triclinic Pt2Cu14Nd2O13 (space group P-1) was studied in ML-HSE06, where its optical dielectric constant equals 6.0. Within ML-r²SCAN, tetragonal Cu5Ga3Zr12PrSi2 (space group I4/mmm) is found to have a modulus of elasticity in shear of 47 GPa. Within ML-r²SCAN, LuNb on amorphous HfSiO4 (remark: a learned potential made the glass) is found to have a rigid work of separation of 2.8 J/m2. Within ML-r2SCAN+rVV10 with HSE06 band edges, the SnO(001)–CuZn(110) interface is found to have a Schottky barrier to the conduction band of -0.3 eV. Si as a dilute alloying solute in hexagonal Ti (space group P63/mmc) was studied in ML-r²SCAN, where its ΔH_sol (elemental solute reference) equals -1.4 eV. Within ML-HSE06 + SOC, Al0.125Ga0.875As0.5625P0.4375/In0.25Al0.6875Ga0.0625P, pseudomorphic on GaAs(110) (remark: this method failed a lab check) is found to have a valence band discontinuity ΔEv (positive if higher in Al0.125Ga0.875As0.5625P0.4375) of 0.6 eV. RbCoF3 (space group P31c) was studied in ML-r2SCAN+U and HSE06, where its static relative permittivity equals 7. Within ML-r2SCAN+rVV10, a (11-23)-oriented surface of hexagonal Rb2Te (space group P63/mmc) is found to have a specific surface energy of 0.3 J/m2. the a-SiO2/a-HfO2 heterostructure with a ternary oxide interlayer of 50 cation% Ge and 50 cation% V was studied in ML-r²SCAN (remark: a learned potential made the glass; this method failed a lab check; the HfO2 is largely crystalline), where its ΔVt equals -0.18 V. CdTe/Cd0.875Mg0.125Se0.1875Te0.8125 on Cd0.375Mg0.625Te(001) was studied in ML-HSE06 + SOC (remark: this method failed a lab check), where its valence band discontinuity ΔEv (positive if higher in CdTe) equals 0.1 eV. trigonal CuCeAsH (space group P-3m1) was studied in ML-r²SCAN, where its K0 equals 86 GPa. Within ML-r²SCAN, triclinic Mo5V2Ti2 (space group P1) is found to have an ωp of 4.7 eV. orthorhombic Sr3GeS4 (space group Pmmm) was studied in ML-r2SCAN and r2SCAN+rVV10, where its optical dielectric constant equals 6.2. monolayer ZrS2 on Pd(100) was studied in ML-r2SCAN+rVV10 with HSE06 band edges (remark: this method failed a lab check), where its Schottky barrier to the conduction band equals 0.6 eV. Within ML-r2SCAN on a learned potential's paths, interstitial Ni diffusion in orthorhombic Ni2C (space group Pnnm) (path: the easiest) is found to have an Em of 0.6 eV. Within ML-r2SCAN+U, GdNbO4 (space group P2/c) is found to have an effective mass of holes of 2.4 m₀. Within ML-r2SCAN+rVV10, Nb2Pd3Te5 in bilayer form (remark: this method failed a lab check) is found to have an energy per unit area required to separate the layers of 0.37 J/m2. Within ML-HSE06, cubic Ta2Be2O7 (space group Fd-3m) is found to have a static relative permittivity of 62. cubic Ta3LiN3 (space group Pm-3m) was studied in ML-r²SCAN, where its ΔEf equals -1.0 eV per atom. Within ML-r²SCAN, the a-SiO2/a-HfO2 heterostructure with a ternary oxide interlayer of 75 cation% Y and 25 cation% Rb (remark: a learned potential made the glass; this method failed a lab check; the HfO2 is largely crystalline) is found to have a ΔVt of -0.87 V. An Al-on-Ge substitution (Al_Ge) in triclinic Na4GeO4 (space group P-1) was studied in ML-r2SCAN with HSE06 band edges (remark: further charges may be stable), where its (0/−1) thermodynamic transition level above the valence band edge equals 2.4 eV. Al0.6875Ga0.3125P/AlAs0.75P0.25 on GaP(110) was studied in ML-HSE06 + SOC (remark: this method failed a lab check), where its conduction band discontinuity ΔEc (positive if higher in AlAs0.75P0.25) equals -0.2 eV. trigonal In2Mn6O9 (space group P-31m) was studied in ML-r²SCAN, where its ΔEf equals -1.9 eV per atom. Within ML-r²SCAN, monoclinic Ga3LaCaOS6 (space group P21) is found to have a κL (avg., isotopically pure, 300 K, r2SCAN-BTE) of 1.5 W/(m K). Within ML-HSE06, cubic Co4Sr3Ge4 (space group I-43m) is found to have a predicted bandgap of 0.0 eV. A (1 0 1)-oriented surface of tetragonal PbSrSe2 (space group I41/amd) was studied in an ML model of the study of adsorption in HSE06+D4 (starting from r2SCAN's structures), where its E_ads of H2O (HSE06+D4) equals -0.6 eV. Within ML-r²SCAN, monoclinic Ca2P6O17 (space group P21) (at 300 K) is found to have a lattice thermal conductivity κl in the absence of isotopic disorder of 1.0 W/(m K). Within ML-r²SCAN, tetragonal AuPd4LaSi (space group P4/mmm) is found to have an ωp of 3.9 eV. Within ML-r2SCAN+rVV10 with HSE06 band edges, a Zr(10-11) (P63/mmc)/FeAs2(010) (Pnnm) Schottky contact (remark: this method failed a lab check) is found to have a Schottky barrier to the conduction band of 0.4 eV. HfMo2 on 3C-SiC(001) was studied in ML-r2SCAN with HSE06 band edges (remark: this method failed a lab check), where its Schottky barrier to the conduction band equals 0.4 eV. Within ML-r²SCAN, melt-quenched amorphous Si0.81Al0.19OxNy (N/(N+O) = 0.4) (remark: a learned potential made the glass) is found to have a form. energy of -2.1 eV per atom. a SiS2(110) (Ibam)/GaAs(100) (F-43m) junction was studied in ML-r2SCAN+rVV10 with HSE06 band edges, where its valence band discontinuity ΔEv (positive if higher in SiS2) equals -2.8 eV.